Surrogate-model predictions

ML-r²SCAN+rVV10 run on P63/mmc Os(10-10)/Im-3m Mo(100) finished: work of interfacial separation = 5.91 J m⁻²
ML-r²SCAN+rVV10 run on P63/mmc Ru(0001)/Fm-3m KBr(100) (remark: this method failed a lab check: work of separation) finished: work of interfacial separation = 0.53 J m⁻²
ML-r²SCAN+rVV10 run on P63/mmc Co(0001)/Fddd TiSi2(001) finished: work of interfacial separation = 4.28 J m⁻²
ML-r²SCAN+rVV10 run on Pnma HfSi(001)/I4/mmm HfH2(101) finished: work of interfacial separation = 2.23 J m⁻²
ML-r²SCAN+rVV10 run on Fd-3m HfMo2(110)/Fm-3m TaN(100) finished: work of interfacial separation = 3.59 J m⁻²
ML-r²SCAN+rVV10 run on Ti(0001) deposited on TiN(110) (rock salt type) (remark: this method has passed no lab check, and failed one on pairs that react) finished: work of separation (WoS) = 4.6 J m⁻²
ML-r²SCAN+rVV10 run on C2/m NbSb2(001)/I41/a BaMoO4(101) (remark: this method failed a lab check: work of separation) finished: work of interfacial separation = 1.23 J m⁻²
ML-r²SCAN+rVV10 run on Pm-3m NbRh3(100) on Fm-3m YH2(110) finished: work of interfacial separation = 2.72 J m⁻²
ML-r²SCAN+rVV10 run on C2/m TaSb2(20-1)/P63mc AlN(11-20) (remark: this method failed a lab check: work of separation) finished: work of interfacial separation = 0.89 J m⁻²
ML-r²SCAN+rVV10 run on Fddd TiGe2(010)/R-3m RbNdS2(0001) (remark: this method failed a lab check: work of separation) finished: work of interfacial separation = 0.32 J m⁻²
ML-r²SCAN+rVV10 run on Pm-3m NbIr3(110) on Cmcm Pd3Te2(010) finished: work of interfacial separation = 3.62 J m⁻²
ML-r²SCAN+rVV10 run on P42/n Nb3Si(100)/Pm-3m LaZn(100) finished: work of interfacial separation = 3.16 J m⁻²